Predictions of a model fitted to DFT for possibly hypothetical materials (not simulated directly):

When the interface of Ge with InAlP (37.5% In), pseudomorphic on GaAs(110) is calculated with ML-HSE06 + spin-orbit coupling (remark: this method failed a lab check), the valence band offset Ev(Ge) − Ev(In₀.₃₇₅Al₀.₆₂₅P) is 1.41 eV.

When In0.375Ga0.625As/AlAs0.4375Sb0.5625 on InAs(001) is calculated with ML-HSE06 + spin-orbit coupling (remark: this method failed a lab check), the valence band offset Ev(In₀.₃₇₅Ga₀.₆₂₅As) − Ev(AlAs₀.₄₃₇₅Sb₀.₅₆₂₅) is 0.19 eV.

When the interface of In₀.₃₁₂₅Ga₀.₆₈₇₅As₀.₇₅Sb₀.₂₅ with GaAsP (12.5% P), pseudomorphic on GaP(001) is calculated with ML-HSE06 + spin-orbit coupling (remark: this method failed a lab check), the valence band offset Ev(In₀.₃₁₂₅Ga₀.₆₈₇₅As₀.₇₅Sb₀.₂₅) − Ev(GaAs₀.₈₇₅P₀.₁₂₅) is 0.63 eV.

We ran ML-HSE06 + spin-orbit coupling on InAs0.125P0.875/ZnSe on GaAs(110) (remark: this method failed a lab check) and found that its valence band offset Ev(InAs₀.₁₂₅P₀.₈₇₅) − Ev(ZnSe) is 0.82 eV.

When the interface of In₀.₉₃₇₅Al₀.₀₆₂₅As₀.₈₇₅Sb₀.₁₂₅ with In₀.₃₁₂₅Al₀.₆₈₇₅As₀.₅₆₂₅Sb₀.₄₃₇₅, pseudomorphic on In₀.₆₂₅Al₀.₃₇₅As(001) is calculated with ML-HSE06 + spin-orbit coupling (remark: this method failed a lab check), the valence band offset Ev(In₀.₉₃₇₅Al₀.₀₆₂₅As₀.₈₇₅Sb₀.₁₂₅) − Ev(In₀.₃₁₂₅Al₀.₆₈₇₅As₀.₅₆₂₅Sb₀.₄₃₇₅) is 0.11 eV.

We ran ML-HSE06 + spin-orbit coupling on the interface of CdMgS (25% Cd) with InP, pseudomorphic on InP(001) (remark: this method failed a lab check) and found that its valence band offset Ev(Cd₀.₂₅Mg₀.₇₅S) − Ev(InP) is -1.47 eV.

When the interface of HgMgS (50% Hg) with SiGe (34.375% Ge), pseudomorphic on Si(001) is calculated with ML-HSE06 + spin-orbit coupling (remark: this method failed a lab check), the valence band offset Ev(Hg₀.₅Mg₀.₅S) − Ev(Si₀.₆₅₆₂₅Ge₀.₃₄₃₇₅) is -1.20 eV.

When the interface of AlAsSb (81.25% Sb) with AlAsSb (75% Sb), pseudomorphic on GaAs(001) is calculated with ML-HSE06 + spin-orbit coupling (remark: this method failed a lab check), the valence band offset Ev(AlAs₀.₁₈₇₅Sb₀.₈₁₂₅) − Ev(AlAs₀.₂₅Sb₀.₇₅) is 0.05 eV.